Predictions of a model fitted to DFT for materials that may not exist.

| Formula | Symmetry | Functional | Elastic constant (C44) [GPa] |
|---|---|---|---|
| BeThN2 | Pnma | ML-DFT-r2SCAN | 89.7 |
| Sc2FeMnO6 | P21/c | ML-r²SCAN+U | 83.9 |
| Fe9Ni3Pt28 | Pmmm | ML-DFT-r2SCAN | 108.4 |
| hexagonal Zr₄C₂BiSb | P6̄m2 | ML-DFT-r2SCAN | 83.5 |
| Sr2Sn | Fm-3m | ML-DFT-r2SCAN | 12.4 |
| monoclinic HfCrSi₂O₇ | C2 | ML-r²SCAN+U and HSE06 | 79.4 |
| MgSc2Ge4Pd15Pt2Au4 | P4/mmm | ML-DFT-r2SCAN | 67.8 |
| rhombohedral Sc₄Ir₂Rh | R3̄m | ML-DFT-r2SCAN | 60.3 |
| orthorhombic strontium metaborate (SrB₂O₄) | Pnma | ML-DFT-r2SCAN | 29.9 |
| orthorhombic RuTiPt | Amm2 | ML-DFT-r2SCAN | 109.8 |
| trigonal Na₅Sr₆Mg₇ | P3̄m1 | ML-DFT-r2SCAN | 6.3 |
| Pd7Cu2 | C2/m | ML-DFT-r2SCAN | 69.7 |
| tetragonal Eu₃V₃Zn₄ | I4/mmm | ML-DFT-r2SCAN | 35.4 |
| orthorhombic K₂SrCdP₂ | Pmc2₁ | ML-r²SCAN+rVV10 and r²SCAN | 18.9 |
| cubic ThIn | Pm3̄m | ML-DFT-r2SCAN | 43.4 |
| LaFrGe2S6 | Pmc21 | ML-DFT-r2SCAN | 11.6 |